Estimated by a model fitted to DFT

Formula, Space group, Case, Functional, Remark, Result
corundum (Al2O3), -, Ni–Ge complex (Ni(i)–Ge(Al)), ML-predicted HSE06, -, binding energy for Ge(Al)[+] + Ni(i)[2+] → (Ge(Al)–Ni(i))[3+] (positive means attraction) -1.02 eV
α-quartz SiO2, -, "V(O)-mediated Se(O) diffusion, q=0", surrogate r2SCAN, -, migration barrier 4.89 eV
wurtzite AlN, -, "interstitial Ti (Ti(i)) diffusion, q=+4", ML-predicted r2SCAN, -, migration barrier 2.14 eV
HfZrO4, Pc, "Ge on Zr's site next to interstitial Fe, an ordered alloy", ML-HSE06, -, binding energy for Ge(Zr)[0] + Fe(i)[2+] → (Ge(Zr)–Fe(i))[2+] (positive means attraction) 0.73 eV
Si-I, -, Ni–S complex (Ni(i)–S(Si)), ML-estimated HSE06, shallow levels aren't counted, (2+/+) double donor level below the conduction band 0.75 eV
wurtzite GaN, P63mc, Hf on Ga's site next to interstitial Ga, estimated HSE06, -, binding energy for Hf(Ga)[+] + Ga(i)[+] + 2 e⁻ → (Hf(Ga)–Ga(i))[0] (positive means attraction) 0.65 eV
zinc-blende GaAs, F-43m, Cl on As's site next to interstitial Cu, ML-HSE06, shallow levels aren't counted, (+/−) transition level below the conduction band 0.07 eV
cubic Sc2O3, No. 206, W–W complex (W(Sc)–W(Sc)), estimated HSE06, shallow levels aren't counted, (+/0) donor level above the valence band 4.45 eV
HfO2, P21/c, "N migration by the vacancy mechanism, monoclinic, on O's site, paired with a vacancy of O, charge +1", surrogate r2SCAN, -, migration barrier 2.26 eV
4H-SiC, No. 186, Be–Ag complex (Be(C)–Ag(C)), estimated HSE06, -, binding energy for Ag(C)[−] + Be(C)[2−] → (Ag(C)–Be(C))[3−] (positive means attraction) 0.17 eV
monoclinic ZrO2, -, Mn–P complex (Mn(i)–P(Zr)), ML-HSE06, -, binding energy for P(Zr)[0] + Mn(i)[0] → (P(Zr)–Mn(i))[0] (positive means attraction) 1.72 eV